Surrogate-model predictions

- monoclinic Ni3Sn4(001)/tetragonal SnF4(001) interface: ML-estimated r2SCAN+rVV10 (remark: this method failed a lab check: work of separation) W_sep 0.5 J/m^2
- rhombohedral CaPtF6(01-12)/cubic ZrO2(110) interface: ML-estimated r2SCAN+rVV10 W_sep 0.8 J/m^2
- TaN(10-11) (P-62m)/orthorhombic Bi2TeO6(010) interface: ML-estimated r2SCAN+rVV10 (remark: this method failed a lab check: work of separation) W_sep 3.7 J/m^2
- cubic Nb3Au(100)/rhombohedral MoB2(10-11) interface: ML-estimated r2SCAN+rVV10 W_sep 4.5 J/m^2
- orthorhombic Mo2C(010)/cubic LaZn(110) interface: ML-estimated r2SCAN+rVV10 W_sep 3.4 J/m^2
- Pm-3m NbIr3(100) on I4/m Ga2Te5(101): ML-estimated r2SCAN+rVV10 (remark: this method failed a lab check: work of separation) W_sep 3.2 J/m^2
- rhombohedral PdCoO2(01-12)/cubic SrHg(110) interface: ML-estimated r2SCAN+rVV10 W_sep 2.1 J/m^2
- Pnnm Pd2B(110) on Pm-3m CoGa(111): ML-estimated r2SCAN+rVV10 W_sep 3.4 J/m^2
- P63/mmc TiSe(10-10) on Pm-3m LaPb3(100): ML-estimated r2SCAN+rVV10 W_sep 1 J/m^2
- orthorhombic NiGe(101)/tetragonal Ta2Ni(110) interface: ML-estimated r2SCAN+rVV10 W_sep 4.4 J/m^2
- Fm-3m Ag(111) on P-31m SrSb2O6(10-11): ML-estimated r2SCAN+rVV10 (remark: this method failed a lab check: work of separation) W_sep 0.9 J/m^2
- R-3m Ba2PCl(10-14) on I4/mmm Rb2HgO2(001): ML-estimated r2SCAN+rVV10 W_sep 0.4 J/m^2
- orthorhombic CaAg(010)/cubic HfO2(111) interface: ML-estimated r2SCAN+rVV10 (remark: this method failed a lab check: work of separation) W_sep 1 J/m^2
- tetragonal V3B2(110)/cubic Au(100) interface: ML-estimated r2SCAN+rVV10 W_sep 4.4 J/m^2
- cubic LuS(100)/tetragonal ZnSnP2(100) interface: ML-estimated r2SCAN+rVV10 (remark: this method failed a lab check: work of separation) W_sep 1 J/m^2
- cubic YSe(100)/cubic YPt3(100) interface: ML-estimated r2SCAN+rVV10 W_sep 3.4 J/m^2
- Pca21 CoAsS(010) on P4mm BaTiO3(100): ML-estimated r2SCAN+rVV10 W_sep 0.7 J/m^2
- Fm-3m Co(111) on Pa-3 RuTe2(100): ML-estimated r2SCAN+rVV10 (remark: this method failed a lab check: work of separation) W_sep 1.8 J/m^2
- hexagonal ScTe(10-13)/rhombohedral NaHoS2(0001) interface: ML-estimated r2SCAN+rVV10 (remark: this method failed a lab check: work of separation) W_sep 0.9 J/m^2
- trigonal PtS2(0001)/hexagonal GaN(0001)B interface: ML-estimated r2SCAN+rVV10 W_sep 0.7 J/m^2
- monoclinic Ga2O3(100)/rhombohedral CuRhO2(01-12) interface: ML-estimated r2SCAN+rVV10 W_sep 2.2 J/m^2
- cubic ScAs(100)/orthorhombic PtGe2(110) interface: ML-estimated r2SCAN+rVV10 W_sep 1 J/m^2
- cubic ThN(100)/cubic In2O3(100) interface: ML-estimated r2SCAN+rVV10 (remark: this method failed a lab check: work of separation) W_sep 3.1 J/m^2
- cubic Au(100)/cubic CsH(110) interface: ML-estimated r2SCAN+rVV10 (remark: this method failed a lab check: work of separation) W_sep 1.1 J/m^2